Machine-learning estimates for known or invented materials:

* Ba4ScSbO8 (No. 65): ML-r2SCAN shifted to the HSE06 gap refractive index along the c axis at 589 nm 1.99